ML estimates for materials that may not exist (not calculations):

Calculations on trigonal Mg<sub>2</sub>FePd<sub>6</sub>Pt<sub>3</sub> [P3m1] with ML-r2SCAN yield a hydrostatic bulk modulus of 176 GPa. With ML-r2SCAN, we obtain for cubic Mn<sub>2</sub>IrAl [F-43m] a density of 10.0 g/cm³.